Machine-learning estimates for possibly hypothetical materials

When a-Si0.59Al0.29Y0.07Ti0.05OxNy (N/(N+O) = 0.11) is calculated with ML-DFT (r2SCAN) (remark: a learned potential made the glass), the E_form is -2.80 eV/atom.
When amorphous Ga29Si9Sb12S27As23 is calculated with ML-r2SCAN+D3 (remark: a learned potential made the glass), the E_form is -0.33 eV/atom.
When amorphous Sb20S11Te57Se12 is calculated with ML-r2SCAN+D3 (remark: a learned potential made the glass), the E_form is 0.00 eV/atom.
We ran ML-r2SCAN+D3 on a-S14Se86 (remark: a learned potential made the glass) and found that its E_form is 0.08 eV/atom.
When a-Ga10S24Sb36Se30 is calculated with ML-r2SCAN+D3 (remark: a learned potential made the glass), the E_form is -0.29 eV/atom.
We ran ML-DFT (r2SCAN) on amorphous Si<sub>0.68</sub>Al<sub>0.17</sub>Sr<sub>0.15</sub>O<sub>1.77</sub> (remark: a learned potential made the glass) and found that its E_form is -3.03 eV/atom.
We ran ML-DFT (r2SCAN) on a-Si0.56Sr0.37Ti0.07OxNy (N/(N+O) = 0.28) (remark: a learned potential made the glass) and found that its E_form is -2.56 eV/atom.
When a-Si0.79Ta0.16Ti0.05OxNy (N/(N+O) = 0.21) is calculated with ML-DFT (r2SCAN) (remark: a learned potential made the glass), the E_form is -2.45 eV/atom.
We ran ML-r2SCAN+D3 on a-As16S62Sb15Te7 (remark: a learned potential made the glass) and found that its E_form is -0.06 eV/atom.
When amorphous Si93Y4Ta3 oxynitride with 31% N is calculated with ML-DFT (r2SCAN) (remark: a learned potential made the glass), the E_form is -2.26 eV/atom.
We ran ML-r2SCAN+D3 on amorphous Ge28Ga24S48 (remark: a learned potential made the glass) and found that its E_form is -0.37 eV/atom.
We ran ML-DFT (r2SCAN) on amorphous La45Si40Al15 oxynitride with 27% N (remark: a learned potential made the glass) and found that its E_form is -2.80 eV/atom.
We ran ML-DFT (r2SCAN) on a-Sr0.6Si0.4O1.4 (remark: a learned potential made the glass) and found that its E_form is -3.17 eV/atom.
When a-Si0.67Y0.33OxNy (N/(N+O) = 0.21) is calculated with ML-DFT (r2SCAN) (remark: a learned potential made the glass), the E_form is -2.77 eV/atom.
When a-La0.64Si0.2Ti0.16O1.68 is calculated with ML-DFT (r2SCAN) (remark: a learned potential made the glass), the E_form is -3.46 eV/atom.
When a-Si0.86Al0.14O1.93 is calculated with ML-DFT (r2SCAN) (remark: a learned potential made the glass), the E_form is -2.93 eV/atom.
We ran ML-DFT (r2SCAN) on a-Al0.37Sr0.35Si0.14Ta0.14O1.535 (remark: a learned potential made the glass) and found that its E_form is -3.18 eV/atom.
We ran ML-r2SCAN+D3 on a-Ge18S42Te40 (remark: a learned potential made the glass) and found that its E_form is -0.08 eV/atom.
We ran ML-DFT (r2SCAN) on a-Al0.7Sc0.16Si0.14OxNy (N/(N+O) = 0.08) (remark: a learned potential made the glass) and found that its E_form is -3.02 eV/atom.
We ran ML-r2SCAN+D3 on amorphous Sb27Se52Te21 (remark: a learned potential made the glass) and found that its E_form is -0.07 eV/atom.
When a-Sb0.3Se0.7 is calculated with ML-r2SCAN+D3 (remark: a learned potential made the glass), the E_form is -0.10 eV/atom.
When amorphous Sb70Y21Al9 oxide is calculated with ML-DFT (r2SCAN) (remark: a learned potential made the glass), the E_form is -2.24 eV/atom.
When a-Ge11S66Si23 is calculated with ML-r2SCAN+D3 (remark: a learned potential made the glass), the E_form is -0.50 eV/atom.
When amorphous Sb19Ga15Se66 is calculated with ML-r2SCAN+D3 (remark: a learned potential made the glass), the E_form is -0.29 eV/atom.
When amorphous Se43Al37Sc20 oxide is calculated with ML-DFT (r2SCAN) (remark: a learned potential made the glass), the E_form is -2.47 eV/atom.
We ran ML-r2SCAN+D3 on a-Sb20Se4Si11Te65 (remark: a learned potential made the glass) and found that its E_form is 0.00 eV/atom.
We ran ML-DFT (r2SCAN) on a-Si0.31Y0.31Ta0.26Ti0.12O1.975 (remark: a learned potential made the glass) and found that its E_form is -3.21 eV/atom.
When a-Si0.6Sc0.4O1.8 is calculated with ML-DFT (r2SCAN) (remark: a learned potential made the glass), the E_form is -3.19 eV/atom.
When amorphous Ga24Si12Te64 is calculated with ML-r2SCAN+D3 (remark: a learned potential made the glass), the E_form is -0.15 eV/atom.
We ran ML-DFT (r2SCAN) on a-Si0.65Sc0.28Ti0.07O1.86 (remark: a learned potential made the glass) and found that its E_form is -3.11 eV/atom.
We ran ML-r2SCAN+D3 on a-Ge27Sb12Se32Si15Te14 (remark: a learned potential made the glass) and found that its E_form is -0.07 eV/atom.
When amorphous Si48Ti30Y22 oxynitride with 30% N is calculated with ML-DFT (r2SCAN) (remark: a learned potential made the glass), the E_form is -2.56 eV/atom.